Output of a DFT surrogate for known or invented materials (not first-principles results).

With ML-r²SCAN+rVV10 with HSE06 band edges, we obtain for Cd(0001) on LiGaO2(100) (β-NaFeO2 structure) an n-type barrier height of 1.74 eV.

With ML-r²SCAN+rVV10 with HSE06 band edges, we obtain for a TiN(001) coating on matlockite-type LaOCl(001) an n-type barrier height of 0.58 eV.

With ML-r²SCAN+rVV10 with HSE06 band edges, we obtain for a Cu$_3$Au(111) coating on Ca-terminated orthorhombic perovskite-type CaSnO$_3$(010) an n-type barrier height of 0.89 eV.

With ML-r²SCAN+rVV10 with HSE06 band edges, we obtain for a Cu(001) coating on Si$_3$N$_4$(0001) (α-silicon nitride type) an n-type barrier height of 3.91 eV.

Calculations on a Fe(110) coating on HfO$_2$(210) (polar orthorhombic hafnia type) with ML-r²SCAN+rVV10 with HSE06 band edges yield an n-type barrier height of 2.33 eV.

Calculations on NiAl(110) on LaScO3(100) (orthorhombic perovskite structure) with ML-r²SCAN+rVV10 with HSE06 band edges yield an n-type barrier height of 2.21 eV.

With ML-r²SCAN+rVV10 with HSE06 band edges, we obtain for a Cd(0001) coating on orthorhombic perovskite-type LaGaO$_3$(010) an n-type barrier height of 2.43 eV.

Calculations on a CuPd(110) coating on spinel-type MgAl$_2$O$_4$(001) with ML-r²SCAN+rVV10 with HSE06 band edges yield an n-type barrier height of 3.58 eV.

Calculations on a Mg(0001) coating on lithiophosphate-type Li$_3$PO$_4$(110) with ML-r²SCAN+rVV10 with HSE06 band edges yield an n-type barrier height of 3.74 eV.

Calculations on a Pt(111) coating on M′-fergusonite-type YTaO$_4$(010) with ML-r²SCAN+rVV10 with HSE06 band edges yield an n-type barrier height of 1.93 eV.

With ML-r²SCAN+rVV10 with HSE06 band edges, we obtain for a Ta(110) coating on scheelite-type CaMoO$_4$(001) an n-type barrier height of 0.58 eV.

Calculations on a Co(0001) coating on spinel-type MgAl$_2$O$_4$(001) with ML-r²SCAN+rVV10 with HSE06 band edges yield an n-type barrier height of 3.30 eV.

With ML-r²SCAN+rVV10 with HSE06 band edges, we obtain for a Cr(110) coating on M′-fergusonite-type YTaO$_4$(010) an n-type barrier height of 1.13 eV.

With ML-r²SCAN+rVV10 with HSE06 band edges, we obtain for a NiAl(110) coating on BaO-terminated cubic perovskite-type BaZrO$_3$(001) an n-type barrier height of 1.23 eV.

Calculations on a TiAl(101) coating on B-type pentoxide-type Ta$_2$O$_5$(100) with ML-r²SCAN+rVV10 with HSE06 band edges yield an n-type barrier height of 0.71 eV.

Calculations on a Zn(0001) coating on Ti-terminated tetragonal perovskite-type PbTiO$_3$(100) with ML-r²SCAN+rVV10 with HSE06 band edges yield an n-type barrier height of 0.76 eV.

Calculations on Bi(0001) on ThO2(111) (fluorite structure) with ML-r²SCAN+rVV10 with HSE06 band edges yield an n-type barrier height of 3.07 eV.

With ML-r²SCAN+rVV10 with HSE06 band edges, we obtain for an Al$_3$Sc(111) coating on wurtzite-type AlN(10$\bar{1}$0) an n-type barrier height of 2.55 eV.

With ML-r²SCAN+rVV10 with HSE06 band edges, we obtain for a Nb(110) coating on Ga$_2$O$_3$(11$\bar{2}$0) (corundum type) an n-type barrier height of 0.30 eV.

With ML-r²SCAN+rVV10 with HSE06 band edges, we obtain for an Al$_3$Sc(111) coating on rock salt-type KCl(001) an n-type barrier height of 2.63 eV.

Calculations on Pb(111) on ZnF2(110) (rutile structure) with ML-r²SCAN+rVV10 with HSE06 band edges yield an n-type barrier height of 0.63 eV.

With ML-r²SCAN+rVV10 with HSE06 band edges, we obtain for a RuAl(110) coating on rock salt-type KCl(110) an n-type barrier height of 2.40 eV.

With ML-r²SCAN+rVV10 with HSE06 band edges, we obtain for a Rh(001) coating on antifluorite-type Li$_2$O(110) an n-type barrier height of 3.74 eV.

Calculations on an Ir(111) coating on B-type pentoxide-type Ta$_2$O$_5$(110) with ML-r²SCAN+rVV10 with HSE06 band edges yield an n-type barrier height of 2.27 eV.